Surrogate-model predictions

| formula | method | work of separation W_sep [J/m²] |
|---|---|---|
| rhombohedral copper aluminum oxide (01-12) grown on cubic gallium antimonide (110) | estimated r²SCAN+rVV10 | 0.6 |